Mg₃Nb₉CdBiAs₃ (R3̄m)
functional: ML-r²SCAN
bulk modulus: 124 GPa

SrCuSbOSe₂ (110) (P2₁/m), from the bulk band edges
functional: ML-r²SCAN
ionization potential: 4.6 eV

W(110) on top of Ta₂B(101)
functional: ML-r2SCAN+rVV10
remark: this method failed a lab check
work of separation: 5.2 J/m²

InP (F-43m), Ni on In's site
functional: ML-r2SCAN+rVV10 with HSE06 band edges
remark: further charges may be stable
transition level above valence band (0/-1): 0.6 eV

FeF₂(101)/SiC(100) [F4̄3m] junction
functional: ML-r2SCAN+rVV10 with HSE06 band edges
valence offset (film less substrate): -0.2 eV

amorphous Pd88Nb12 oxide
functional: ML-r2SCAN+rVV10
remark: a learned potential made the glass
Young's modulus: 75 GPa

junction between In₀.₃₇₅Al₀.₂₅Ga₀.₃₇₅As₀.₃₇₅Sb₀.₆₂₅ and GaAs₁₋ₓSbₓ (x = 0.875) grown on Hg₀.₆₂₅Mg₀.₃₇₅Se(001)
functional: ML-HSE06 + spin-orbit coupling
remark: this method failed a lab check
hole barrier from the first layer into the second: -0.2 eV

wurtzite-stannite Cu₂MgSiSe₄, substitutional lithium impurity at the magnesium site (LiMg)
functional: ML-DD-RSH-CAM
remark: further charges may be stable
transition level above valence band (0/-1): 0.3 eV

AgMgNb2O7 (C2), at 300 K
functional: ML-r²SCAN
isotopically pure lattice thermal conductivity: 2.1 W/(m K)

LuCu₂O₄ (311̄) (C2/c)
functional: ML-r²SCAN
adsorption energy of H by r2SCAN: -1.8 eV

Ba₄CaMgAl₅Ag₆Ru (R3̄m)
functional: ML-r²SCAN
shear modulus: 17 GPa

AgMg₂GaTe₄ (I4̄2m), substitutional lithium impurity at the magnesium site (LiMg)
functional: ML-r2SCAN+rVV10 with HSE06 band edges
remark: further charges may be stable
transition level above valence band (0/-1): 0.2 eV

IrO₂(100)/SnO₂(100) Schottky contact
functional: ML-r2SCAN+rVV10 with HSE06 band edges
remark: this method failed a lab check
electron barrier: 0.3 eV

barium zinc tantalate (Ba₃ZnTa₂O₉) (P3̄m1)
functional: ML-r²SCAN
mean lattice thermal conductivity with one isotope of each element at 300 K by the Boltzmann equation in r2SCAN: 5 W/(m K)

Si₂₁H₁₉Br₃O₄ (P1)
functional: ML-r2SCAN+rVV10
mean electron effective mass: 2.0 electron masses

Pd₆AuHg (C2/m)
functional: ML-PBEsol
shear modulus: 44 GPa

GeNbOs₂ (114) (P4/mmm)
functional: ML-PBEsol
surface energy: 1.8 J/m²

Sr₂IrN (I4̄2d), Ir–Sr exchange defect, charge: 0
functional: ML-r²SCAN
energy to exchange two nearby atoms: 5.1 eV

S₅₉Si₁₁Sn₃₀ glass
functional: ML-r2SCAN+rVV10
remark: a learned potential made the glass
Young's modulus: 21 GPa

ThNi₂P₂ (I4/mmm)
functional: ML-r²SCAN
resistivity at 300 K: 39 μΩ cm

Al2SnO5 (C2/c), neutral O vacancy, O-rich
functional: ML-r²SCAN
formation energy: 4.8 eV

ZrSi₂(010)/cubic GaN(100) Schottky contact
functional: ML-r2SCAN+rVV10 with HSE06 band edges
remark: this method failed a lab check
electron barrier: 0.9 eV

junction between GaAs₁₋ₓSbₓ (x = 0.625) and InₓAl₁₋ₓSb (x = 0.1875) grown on InAs(110)
functional: ML-HSE06 + spin-orbit coupling
remark: this method failed a lab check
electron barrier from the first layer into the second: 0.8 eV

RbHg₂O₂ (C2/m)
functional: ML-r2SCANh
electronic permittivity: 4.1